| compound | method | energy per unit interface area [J m⁻²] |
|---|---|---|
| Zr<sub>3</sub>Ga<sub>2</sub> contact on Ge(001) | ML-r2SCAN | -0.17 |
| Y<sub>2</sub>Au contact on β-Ga<sub>2</sub>O<sub>3</sub>(010) | ML-r2SCAN | -4.05 |
| ZrIr2 on AlGaN2(000-1) | ML-r2SCAN | 1.22 |
| HfPt<sub>3</sub> contact on H-terminated diamond(110) | ML-r2SCAN | 1.04 |
| Zr2Si on Cd2SeTe(110) | ML-r2SCAN | 0.40 |
| RhO<sub>2</sub> contact on CdS(10-10) | ML-r2SCAN | 0.21 |
| ZrAl<sub>3</sub> contact on InP(110) | ML-r2SCAN | 0.83 |
| TiGe<sub>2</sub> contact on AlGaAs<sub>2</sub>(110) | ML-r2SCAN | 1.02 |